Q: What does ML-DFT-r2SCAN give for RbNaO (rubidium sodium oxide) (Pnma) (temperature: 300 K)?
A: The isotopically pure lattice thermal conductivity is 1.6 W/(m K).

Q: What does ML-r2SCAN+rVV10 give for amorphous Ge8Te75Se17 (remark: a learned potential made the glass)?
A: The formation energy is 0.1 eV/atom.

Task: estimate the ML-r2SCAN+rVV10, quasi-harmonic to first order result for LiGa2AgTe4 (lithium gallium silver telluride) (P2221).
Answer: mean linear thermal expansion at 300 K by r2SCAN 9 10⁻⁶/K

Q: What does ML-DFT-r2SCAN give for a dilute Y solute in Re (Im-3m)?
A: The heat of solution from its element is 2.0 eV.

Q: What does ML-DFT-r2SCAN give for La3Ni2P4S2 (P21/m)?
A: The shear modulus is 51 GPa.

Q: What does ML-DFT-HSE06 give for Y3PaO7 (C2221)?
A: The electronic permittivity is 3.9.

Task: estimate the ML-r2SCAN with HSE06's shift result for amorphous Ta26.96Bi1.45Nb0.58O71.01 (remark: a learned potential made the glass; this method failed a lab check).
Answer: estimated Tauc gap 4.6 eV

Task: estimate the ML-BEEF-vdW, on RPBE's structures result for the (010) surface of TaNbCS (C2/m).
Answer: adsorption energy of N by BEEF-vdW -0.9 eV